Estimates, from a fitted model

# ML-estimated highest phonon frequency [cm-1]; ML-estimated thermal conductivity [W/m·K]; ML-estimated bulk modulus [GPa]
NaFeP: 380, 8, 56
TaPO: 630, 7.5, 219
Cr2GeSeS4: 410, 2.1, 52
Pr2CaTiO6: 700, 2.2, 138
Cs0.1K0.9H: 640, 2.9, 13.7
SnV4S8: 430, 2.0, 77
Sn2Sb2Te5: 150, 0.54, 34.7
BaMgBi2: 200, 11, 32.9
BaY2ZnS5: 380, 1.2, 66
Mg3SeO6: 850, 4.4, 126
Gd0.15Y0.85Mg: 230, 13, 43.7
InCl3 [P21/c]: 320, 1.5, 13.2
MnN2C2: 2200, 4.1, 40.5
Ba2CuMoO6: 800, 2.3, 113
Ca1.84Sr0.16Co2O5 [P2/c]: 680, 3.6, 129
AgGa0.9In0.1Se2: 260, 0.77, 51